Estimated by a model fitted to DFT

* cubic BeS(100) on a hexagonal AlN(10-10) substrate: ML-r2SCAN+rVV10 ideal work of separation (W_sep) 2.09 J m⁻²
* Im-3m Li(100) on Pmc21 ScAlN2(100) [wurtzite (11-20)]: ML-r2SCAN+rVV10 (remark: this method failed a lab check: work of separation) ideal work of separation (W_sep) 1.55 J m⁻²
* B3 BeTe(110) on a tetragonal SrAu2O4(110) substrate: ML-r2SCAN+rVV10 ideal work of separation (W_sep) 2.19 J m⁻²
* R-3m Sb(0001) on R-3m Ti5Al2C3(0001): ML-r2SCAN+rVV10 ideal work of separation (W_sep) 2.14 J m⁻²
* F-43m InAs(110) on R-3m BaTiF6(01-12): ML-r2SCAN+rVV10 ideal work of separation (W_sep) 0.26 J m⁻²
* tetragonal MoO2(100) on a hexagonal Ru(10-10) substrate: ML-r2SCAN+rVV10 ideal work of separation (W_sep) 1.93 J m⁻²
* CsCl-type VTc(100) on a fcc Cu(100) substrate: ML-r2SCAN+rVV10 ideal work of separation (W_sep) 3.46 J m⁻²
* A15 Nb3Te(100) on an orthorhombic PtGe2(010) substrate: ML-r2SCAN+rVV10 ideal work of separation (W_sep) 2.95 J m⁻²
* Ga(010) on ZrSi(210) (FeB structure): ML-r2SCAN+rVV10 (remark: this method has passed no lab check, and failed one on pairs that react) separation work 2.05 J m⁻²
* Pd(001)–orthorhombic perovskite-type LaScO3(001) interface: ML-r2SCAN+rVV10 (remark: this method failed a lab check: a work of adhesion's change between two substrates) separation work 1.6 J m⁻²
* hexagonal CdSe(10-10) on an orthorhombic Te2SO7(010) substrate: ML-r2SCAN+rVV10 ideal work of separation (W_sep) 0.16 J m⁻²
* Fm-3m Pd(110) on C2/m Sc2Si2O7(110): ML-r2SCAN+rVV10 (remark: this method failed a lab check: work of separation) ideal work of separation (W_sep) 1.02 J m⁻²